Estimated by a model fitted to DFT

{"compound": "4H-SiC", "system": "Te-on-Si substitution next to the N interstitial", "method": "ML-predicted HSE06", "binding energy with pair and constituents neutral [eV]": 1.22}
{"compound": "InGaZnO4", "space_group": "P2/m", "system": "complex of an iron atom occupying a zinc site and a silicon atom occupying a zinc site, an ordered alloy", "method": "ML-predicted HSE06", "binding energy (positive if they attract) (Fe_Zn(+1) + Si_Zn(+2) → Fe_Zn–Si_Zn(+3)) [eV]": -0.6}
{"compound": "hexagonal BN", "system": "one O atom in an interstitial position and Ge occupying one B site side by side", "method": "ML-HSE06", "pair binding energy at total charge -1 [eV]": 3.73}
{"compound": "wurtzite GaN", "system": "Cl on N's site next to interstitial Ni", "method": "ML-HSE06", "remark": "shallow levels aren't counted", "E_C − ε(+4/+3) [eV]": 3.13}
{"compound": "CuAu-I ordered InGaAs2", "system": "Na occupying one Ga site with C at a site normally held by As as its nearest neighbour, an ordered alloy", "method": "ML-predicted HSE06", "complex binding energy for total charge -1 [eV]": 0.43}
{"compound": "ceria (CeO2)", "space_group": "Fm-3m", "system": "complex of Ba substituting for Ce and C at an interstitial site at nearest-neighbour separation", "method": "ML-predicted HSE06", "remark": "shallow levels aren't counted", "position of the +4/+2 level above the VBM [eV]": 0.38}
{"compound": "wurtzite AlN", "space_group": "P63mc", "system": "substitutional Si on the N site in the first coordination shell of the V_N defect", "method": "estimated HSE06", "remark": "shallow levels aren't counted", "(+3/+2) level measured from the valence band maximum [eV]": 0.72}
{"compound": "theta-Al2O3", "system": "Y on Al's site next to interstitial H", "method": "surrogate HSE06", "remark": "shallow levels aren't counted", "transition level above valence band (+1/-1) [eV]": 4.26}
{"compound": "monoclinic HfO2", "system": "1NN complex of Sr occupying one Hf site with the Na-on-Hf substitution", "method": "surrogate HSE06", "remark": "shallow levels aren't counted", "transition level above valence band (-3/-5) [eV]": 2.54}
{"compound": "anatase TiO2", "system": "N_O-Zn_Ti complex", "method": "ML-HSE06", "remark": "shallow levels aren't counted", "+3/-3 level relative to the VBM [eV]": 2.48}
{"compound": "2H-WS2", "system": "C on W's site next to I on S's site", "method": "ML-HSE06", "pair binding energy (C_W(-2) + I_S(+1) → C_W–I_S(-1)) [eV]": 1.57}
{"compound": "GaSb", "space_group": "F-43m", "system": "Ni_Ga with a neighbouring V_Ga carrying total charge +2, zinc-blende", "method": "ML-estimated r2SCAN", "migration barrier [eV]": 1.55}